At the ML-r2SCAN level, Ag3Nb on amorphous HfO2 with 7 O/nm² between them (remark: a learned potential made the glass) shows an unrelaxed work of separation of 3.07 J/m².